ML-DFT (r2SCAN) predicts that monoclinic Ho2W3Si4 (P21/c) has a longitudinal acoustic velocity of 5.43 km/s.

ML-r2SCAN+rVV10 predicts that tetragonal ordered Mg0.125Cd0.875Te2 (P-4) has a longitudinal acoustic velocity of 2.92 km/s.

ML-r2SCAN+rVV10 predicts that tetragonal Sr2AsBi4 (P-4m2) has a longitudinal acoustic velocity of 2.76 km/s.

ML-DFT (r2SCAN) predicts that Hf8Zr6Ti3Ge6B18 (Cmmm) has a longitudinal acoustic velocity of 6.78 km/s.

ML-DFT (r2SCAN) predicts that SrAu5 (F-43m) has a longitudinal acoustic velocity of 3.04 km/s.

ML-r2SCAN+rVV10 gives monoclinic Pd2AuF6 (C2/m) a longitudinal acoustic velocity of 2.70 km/s.

ML-r2SCAN+rVV10 predicts that monoclinic YNbPd2SF7 (Cc) has a longitudinal acoustic velocity of 3.64 km/s.

ML-DFT (r2SCAN) gives rhombohedral Sc4Cu2PtGa (R-3m) a longitudinal acoustic velocity of 5.00 km/s.